an ML model of a dielectric-dependent hybrid + SOC predicts that SrSnO3/NaSbO3 on LSAT(001) (remark: this method failed a lab check) has an electron barrier from the first layer into the second of -1.54 eV.
an ML model of a dielectric-dependent hybrid + SOC predicts that BiYO$_3$/AgTaO$_3$, coherently strained to (001)-oriented K$_{0.5}$Ag$_{0.5}$TaO$_3$ (remark: this method failed a lab check) has an electron barrier from the first layer into the second of -0.87 eV.
an ML model of a dielectric-dependent hybrid + SOC gives BiLaO$_3$/BaSn$_{0.5}$Zr$_{0.5}$O$_3$, coherently strained to (001)-oriented BiYO$_3$ (remark: this method failed a lab check) an electron barrier from the first layer into the second of 1.80 eV.
an ML model of a dielectric-dependent hybrid + SOC gives β-Ga$_{1.25}$Al$_{0.75}$O$_3$/β-In$_{0.5}$Al$_{0.5}$GaO$_3$, coherently strained to (010)-oriented β-Al$_{0.25}$Ga$_{1.75}$O$_3$ (remark: this method failed a lab check) an electron barrier from the first layer into the second of -0.93 eV.
an ML model of a dielectric-dependent hybrid + SOC gives β-In0.5Ga1.5O3/β-AlIn0.5Ga0.5O3 on β-AlIn0.25Ga0.75O3(010) (remark: this method failed a lab check) an electron barrier from the first layer into the second of 0.54 eV.
an ML model of a dielectric-dependent hybrid + SOC predicts that PbTiO$_3$/KSb$_{0.25}$Ta$_{0.75}$O$_3$, coherently strained to (001)-oriented K$_{0.5}$Na$_{0.5}$Nb$_{0.5}$Sb$_{0.5}$O$_3$ (remark: this method failed a lab check) has an electron barrier from the first layer into the second of 0.33 eV.
an ML model of a dielectric-dependent hybrid + SOC gives LaSc$_{0.25}$Al$_{0.75}$O$_3$/AgNbO$_3$, coherently strained to (001)-oriented LaAlO$_3$ (remark: this method failed a lab check) an electron barrier from the first layer into the second of -2.88 eV.
an ML model of a dielectric-dependent hybrid + SOC predicts that Pb$_{0.5}$Sr$_{0.5}$TiO$_3$/LaGaO$_3$, coherently strained to (001)-oriented GdScO$_3$ (remark: this method failed a lab check) has an electron barrier from the first layer into the second of 1.94 eV.